Neural-network predictions for real and hypothetical materials (not calculations).

Ba4AlSbO8 (No. 14), Ba vacancy defect, at the defect's most favorable μ limit / ML-r2SCAN with HSE06 band edges (remark: further charges may be stable) / formation energy with Fermi level in mid gap: 0.36 eV
RaMg(CO3)2 (No. 167), O vacancy defect, at the defect's most favorable μ limit / ML-r2SCAN with HSE06 band edges (remark: further charges may be stable) / formation energy with Fermi level in mid gap: 2.21 eV
Mg6InGa3P6N2 (No. 55), Ga self-interstitial, at the defect's most favorable μ limit / ML-r2SCAN+rVV10 with HSE06 band edges (remark: further charges may be stable) / formation energy with Fermi level in mid gap: 2.93 eV
CsCdBr3 (No. 194), Li atom occupying a Cd lattice site, at the defect's most favorable μ limit / ML-r2SCAN+rVV10 with HSE06 band edges (remark: further charges may be stable) / formation energy with Fermi level in mid gap: 0.19 eV
Ba5Se4S (No. 71), N atom occupying a S lattice site, at the defect's most favorable μ limit / ML-r2SCAN+rVV10 with HSE06 band edges (remark: further charges may be stable) / formation energy with Fermi level in mid gap: 1.59 eV
CdBeTe2 (No. 122), H at an interstitial site, at the defect's most favorable μ limit / ML-r2SCAN+rVV10 with HSE06 band edges (remark: further charges may be stable) / formation energy with Fermi level in mid gap: 1.75 eV
Y3Al5O12 (No. 230), Mg atom occupying an Al lattice site, at the defect's most favorable μ limit / ML-r2SCAN with HSE06 band edges (remark: further charges may be stable) / formation energy with Fermi level in mid gap: -0.13 eV
Ba2SrAs4 (No. 43), O atom occupying an As lattice site, at the defect's most favorable μ limit / ML-r2SCAN+rVV10 with HSE06 band edges (remark: further charges may be stable) / formation energy with Fermi level in mid gap: 1.88 eV